an ML model of the study of adsorption in HSE06 (starting from r²SCAN's structures) gives a (010)-oriented KRb₂VSe₃S surface [Cmc2₁] an E_ads of H₂O (HSE06) of -0.59 eV.
ML-r²SCAN gives Sr₂CoZnGe₂ [P4̄m2] a bulk modulus of 47.8 GPa.
ML-r²SCAN+rVV10 predicts that melt-quenched amorphous Sr₀.₇₃Si₀.₂₂Ta₀.₀₅O₁.₃ (remark: a learned potential made the glass) has an E-modulus of 60 GPa.
ML-r²SCAN predicts that La₂RhAu₃Ga₄ [P4̄m2] has a plasma energy ħω_p of 4.13 eV.
ML-r²SCAN gives a (112)-oriented TbInZrS₅ surface [P4/nmm] a surface energy of 0.47 J/m^2.
ML-PBEsol gives MnSn₃ [I4/mmm] an electron-phonon resistivity at 300 K of 39.2 μΩ cm.
ML-r²SCAN+rVV10 gives I4/mmm In(101) on P2/c GdTaO4(010) (remark: this method failed a lab check) an ideal work of separation (W_sep) of 0.41 J/m^2.
ML-HSE06 + SOC gives the interface of InₓAl₁₋ₓAs (x = 0.625) with Si₁₋ₓGeₓ (x = 0.75), strained to In₀.₂₅Al₀.₇₅As (001) (remark: this method failed a lab check) a valence band lineup (In₀.₆₂₅Al₀.₃₇₅As measured from Si₀.₂₅Ge₀.₇₅) of -0.53 eV.
ML-r²SCAN+rVV10 predicts that cubic ZrIr₃(100)/tetragonal HfO₂(001) (remark: this method failed a lab check) has an ideal work of separation (W_sep) of 2.51 J/m^2.
ML-r²SCAN+rVV10 predicts that hexagonal PbI₂(0001) [4H polytype]/hexagonal La(0001) (remark: this method failed a lab check) has an ideal work of separation (W_sep) of 1.39 J/m^2.
ML-r²SCAN gives the (112) surface of Sc2Sn3Bi [I41/amd] a workfunction of 4.08 eV.
ML-r²SCAN predicts that a neutral calcium monovacancy (V_Ca) in Ca₆Rh₂Au [Immm] (Ca-rich limit) has a ΔE_f of 1.57 eV.
ML-r²SCAN+rVV10 predicts that Cmcm Pd3Te2(110) on I-4 Cu2ZnSnSe4(001), fit 2 (remark: this method failed a lab check) has an ideal work of separation (W_sep) of 1.13 J/m^2.
an ML model of a dielectric-dependent hybrid + SOC gives the interface of β-AlInₓGa₁₋ₓO₃ (x = 0.5) with β-(InₓGa₁₋ₓ)₂O₃ (x = 0.125), strained to β-Al₀.₅Ga₁.₅O₃ (001) (remark: this method failed a lab check) a conduction band lineup (β-In₀.₂₅Ga₁.₇₅O₃ measured from β-AlIn₀.₅Ga₀.₅O₃) of -0.25 eV.
ML-HSE06 predicts that a (110)-oriented U(C₂O₄)₂·2H₂O surface [C2/c] (from the bulk band edges) has an ionization potential (IP) of 7.66 eV.
ML-r²SCAN+rVV10 predicts that rhombohedral B₆P(101̄1)/6H SiC(101̄0) (remark: this method failed a lab check) has an ideal work of separation (W_sep) of 4.23 J/m^2.
ML-r²SCAN+rVV10 gives a (110)-oriented RuIr₂O₇ surface [Cc] a surface energy of 1.59 J/m^2.
ML-r²SCAN gives K3Cu2SnPt3O10 [P-1] a hole effective mass of 8.3 m₀.
ML-r²SCAN+rVV10 with HSE06 band edges gives tetragonal GeO₂(110) grown on hexagonal MoTe₂(0001), lattice match 2 a valence band lineup (GeO₂ measured from MoTe₂) of -3.55 eV.
ML-r²SCAN+rVV10 gives SbRhS₂ [P3m1] a predicted energy band gap of 0.00 eV.
ML-HSE06 + SOC gives the interface of GaAs with InAs₁₋ₓPₓ (x = 0.375), strained to GaAs (110) (remark: this method failed a lab check) a valence band lineup (GaAs measured from InAs₀.₆₂₅P₀.₃₇₅) of -0.23 eV.
ML-HSE06 gives Ge₄O₃Te₅ [P2] a predicted energy band gap of 1.14 eV.
ML-r²SCAN predicts that a (112)-oriented Sr₂Pd₃AgGa₄ surface [P4̄m2] has a surface energy of 0.88 J/m^2.
ML-r²SCAN gives a-Ni₀.₇₅Ta₀.₁₄B₀.₁₁ (remark: a learned potential made the glass; the modulus is about 15% above a fully relaxed glass's) an E-modulus of 140 GPa.
ML-r²SCAN with HSE06 band edges gives a substitutional strontium impurity at the gold site (Sr_Au) in MnAu₂O₅ [Pbcn] (at the defect's most favorable μ limit) (remark: further charges may be stable) a formation energy ΔE_f with the Fermi level at the center of the bandgap of 3.19 eV.
ML-r²SCAN+rVV10 predicts that monolayer MoTe2 on Pb(110) has an unrelaxed work of separation W_sep of 0.43 J/m^2.
ML-r²SCAN predicts that the TiSi₂/H-terminated diamond(110) contact has an areal energy density of the interface of 0.82 J/m^2.
ML-r²SCAN+rVV10 with HSE06 band edges predicts that Ir(001) deposited on BaSO₄(100) has an electron injection barrier of 3.97 eV.
ML-r²SCAN predicts that La₃TaO₄S₃ [P1̄] has a CBM effective mass of 1.90 m₀.
ML-r²SCAN with HSE06 band edges gives a substitutional nickel impurity at the zinc site (Ni_Zn) in ordered Cd₀.₂₅Zn₀.₇₅Se [P4̄3m] (remark: further charges may be stable) a donor level (0/+1) above E_v of 0.25 eV.
ML-HSE06 gives CuWF₈ [C2/c] a high-frequency relative permittivity of 2.33.
ML-HSE06 + SOC gives the interface of In₀.₆₈₇₅Al₀.₀₆₂₅Ga₀.₂₅As₀.₆₈₇₅P₀.₃₁₂₅ with HgₓMg₁₋ₓSe (x = 0.25), strained to In₀.₉₃₇₅Al₀.₀₆₂₅P (001) (remark: this method failed a lab check) a valence band lineup (In₀.₆₈₇₅Al₀.₀₆₂₅Ga₀.₂₅As₀.₆₈₇₅P₀.₃₁₂₅ measured from Hg₀.₂₅Mg₀.₇₅Se) of 0.99 eV.